Estimates, from a fitted model

Table. ML-estimated θ_D [K].
Re0.83Mo0.17 | 365
HoCr6Ni2B5C | 646
Mo4Ga18.2S2.8 | 290
ZnCuAs (Pnma) | 255
Zr0.94Nb0.06 (Im-3m) | 211
Si3Re7 (I-43m) | 322
La2Co2Tl | 188
Rh0.58Mo0.42 | 437
YGeB | 486
Na4HgAs2 (R-3m) | 204
Sn0.2Ge0.8 | 309
BaNi2Bi2 | 160
Os0.6Co0.4B2 (Pmmn) | 589
GdSbAu (P6_3/mmc) | 216
PrNi2Ge0.2P1.8 | 409
K4Ti5O12 | 473
Ba3ZnPtO6 | 324
Te0.995O0.005 | 151
Ti3F0.5Ga0.5 | 378
HGa | 291
NdTi (Im-3m) | 201
Sc2PtFe5B4Ru6 | 426
NaNiVO4 | 487
AlPK4O6 | 372